Estimates for ideal, clean interfaces

CoPt(101) [P4/mmm]/TiRu(100) [Pm3̄m] interface by surrogate r2SCAN+rVV10 → work of separation W_sep 4.85 J/m²
P63/mmc SrCuAs(0001) on F-43m GaSb(111)A by surrogate r2SCAN+rVV10 → work of separation W_sep 1.09 J/m²